Estimated by a model fitted to DFT

At the estimated HSE06 level, the Nb_Ga-Cl_i complex in zinc-blende GaAs [F-43m] shows a binding energy (positive if they attract) (Fermi level at the conduction band's bottom) of 0.67 eV.

At the ML-estimated HSE06 level, substitutional Ga on the C site paired with one Ca atom in place of a host C atom at nearest-neighbour distance in 4H-SiC [P63mc] shows a pair binding energy (Ca_C(+2) + Ga_C(+1) → Ca_C–Ga_C(+3)) of 1.13 eV.

At the ML-HSE06 level, a sulfur atom occupying an oxygen site paired with zinc replacing a germanium atom in hexagonal GeO2 shows an energy released by the reaction S_O(0) + Zn_Ge(-2) → S_O–Zn_Ge(-2) of 0.72 eV.

At the ML-estimated HSE06 level, F at an interstitial site in the first coordination shell of one Sc atom in place of a host Ge atom in SiGe, ordered as zinc blende (the real alloy is random) shows a binding energy associated with Sc_Ge(-1) + F_i(-1) → Sc_Ge–F_i(-2) of 0.16 eV.

According to ML-estimated HSE06, the nearest-neighbour configuration of an extra Na atom between lattice sites and a single H interstitial in diamond cubic Si has a binding energy (positive if they attract) (Fermi level at the conduction band's bottom) of 1 eV.

According to estimated HSE06, a complex of Al on the In site and Sb on the In site in bixbyite In2O3 has a binding energy associated with Al_In(0) + Sb_In(+2) → Al_In–Sb_In(+2) of 0.07 eV.

According to ML-HSE06, a single Y atom replacing Ga in the first coordination shell of an extra Na atom between lattice sites in InGaZnO4 [P2/m] (an ordered alloy) has a charge-neutral pair binding energy of 0.11 eV.

At the ML-estimated HSE06 level, an extra O atom between lattice sites next to Fe at an interstitial site in α-quartz SiO2 shows a binding energy (positive if they attract) (Fe_i(+1) + O_i(-1) → Fe_i–O_i(0)) of 3.11 eV.

According to ML-predicted HSE06, Zr on Al's site next to interstitial Na in α-Al2O3 has an energy released by the reaction Zr_Al(-1) + Na_i(0) → Zr_Al–Na_i(-1) of 1.8 eV.

According to surrogate HSE06, the nearest-neighbour configuration of In on the Al sublattice and Sb at a site normally held by Al in zinc-blende AlAs has an energy gain upon In_Al(0) + Sb_Al(+2) → In_Al–Sb_Al(+2) of 0.01 eV.

According to surrogate HSE06, Mg in place of one Ga atom next to substitutional Ta on the Ga sublattice in zinc-blende GaP [F-43m] has a binding energy evaluated at the valence band's top of 0.69 eV.

According to ML-estimated HSE06, an O vacancy beside an O_Zn substitution in B4 ZnO has a pair binding energy (O_Zn(0) + v_O(+2) → O_Zn–v_O(+2)) of 1.77 eV.

At the ML-predicted HSE06 level, the Sn_C-Cu_i complex in C [Fd-3m] shows a reaction energy gain for Sn_C(0) + Cu_i(+1) → Sn_C–Cu_i(+1) of 0.01 eV.

At the ML-estimated HSE06 level, strontium at a gallium site paired with an extra, interstitial hydrogen atom in β-Ga2O3 shows a neutral-state association energy of 4.04 eV.

At the surrogate HSE06 level, one Cr atom in an interstitial position and an interstitial Cr atom on neighbouring sites in bulk 2H-MoS2 shows a binding energy associated with Cr_i(0) + Cr_i(0) → Cr_i–Cr_i(0) of 0.95 eV.

At the ML-HSE06 level, fluorine substituting for oxygen paired with a nickel atom at an interstitial site in monoclinic ZrO2 shows an energy lowering upon pairing, F_O(+1) + Ni_i(+1) → F_O–Ni_i(+2) of -0.16 eV.

At the ML-HSE06 level, Fe on Hf's site next to Sc on Zr's site in Hf0.5Zr0.5O2 in hafnia's polar orthorhombic form, with Hf and Zr in alternate (001) planes shows a binding energy evaluated at the host's own trapped hole's level of 0.24 eV.

According to ML-predicted HSE06, a selenium atom occupying a phosphorus site paired with a Na_i interstitial in zinc-blende InP [F-43m] has a binding energy (positive if they attract) (Fermi level at the conduction band's bottom) of -0.39 eV.

According to surrogate HSE06, the 1NN complex of Ti occupying one W site with substitutional O on the Se site in bulk 2H-WSe2 has a defect-pair binding energy for O_Se(0) + Ti_W(-2) → O_Se–Ti_W(-2) of 0.32 eV.

At the ML-HSE06 level, a vacancy left by a missing O atom with a single As atom replacing Hf as its nearest neighbour in monoclinic HfO2 [P21/c] shows a binding energy of the pair in charge state +3 of 0.3 eV.

According to ML-estimated HSE06, Hf occupying one Ga site immediately neighbouring Sr substituting for Ga in hexagonal GaN has a binding energy when E_F lies at the conduction band's bottom of 0.54 eV.

At the estimated HSE06 level, the nearest-neighbour pair of Zr occupying one Al site and As at a site normally held by N in w-AlN shows an energy lowering upon pairing, As_N(+2) + Zr_Al(+1) → As_N–Zr_Al(+3) of -0.68 eV.

At the ML-predicted HSE06 level, a complex of P on the F site and W substituting for Ca in fluorite CaF2 shows a E_B (neutral) of 5.39 eV.

At the ML-predicted HSE06 level, C on Si's site next to Ga on Si's site in β-Si3N4 shows a binding energy (Fermi level at the conduction band's bottom) of -1.39 eV.

At the estimated HSE06 level, a single Na interstitial in the first coordination shell of a vacant La site in A-type La2O3 shows a fixed-charge binding energy (q = +1) of 1.22 eV.

According to ML-predicted HSE06, the first-neighbour pair formed by Ca at a site normally held by Sn and a single Sb atom replacing Sn in rutile SnO2 [P42/mnm] has a binding energy (positive if they attract) (Ca_Sn(-1) + Sb_Sn(+1) → Ca_Sn–Sb_Sn(0)) of 0.73 eV.

At the estimated HSE06 level, a fluorine atom at an interstitial site next to a potassium interstitial in MgO [Fm-3m] shows a binding energy (positive if they attract) (between neutral defects) of 6.1 eV.

According to ML-HSE06, a nearest-neighbor pair of silicon in place of one indium atom and an Al_In substitution in CuAu-I ordered InGaAs2 (an ordered alloy) has an energy released by the reaction Al_In(0) + Si_In(+1) → Al_In–Si_In(+1) of -0.08 eV.

At the ML-HSE06 level, the 1NN complex of the S_O substitutional defect with an empty N lattice site in sinoite (Si2N2O) shows a binding energy (attraction positive) for S_O(0) + v_N(-2) → S_O–v_N(-2) of 1.02 eV.

According to estimated HSE06, the Al_Zn-V_Zn complex in zinc-blende ZnSe [F-43m] has a binding energy of the neutral pair of 2.39 eV.

At the estimated HSE06 hybrid DFT level, H in an interstitial position next to a vanadium substitutional in Ge-I shows an Eb ((vanadium_Ge–H_i)^0 from vanadium_Ge^1- + H_i^1+, isolated defects minus complex) of 1.19 eV.

At the estimated HSE06 level, Ga on Hf's site next to a vacancy of Si in HfSiO4 [I41/amd] shows a defect-pair binding energy for Ga_Hf(-1) + v_Si(-1) → Ga_Hf–v_Si(-2) of 0.26 eV.